ErAs (100)/SrSe (100) was studied in ML-r²SCAN+rVV10 with HSE06 band edges (remark: this method failed a lab check; 4f levels left out), where its Schottky barrier Φn equals 1.30 eV.